- Al2Ti3Hf2O13 (P312), temperature: 300: ML-DFT-r2SCAN κ_L (avg., isotopically pure, 300 K, r2SCAN-BTE) 5.2 W/(m·K)
- Sr16HoLu7Ta8O48 (Pmn21): ML-DFT-r2SCAN CBM effective mass 1.10 m0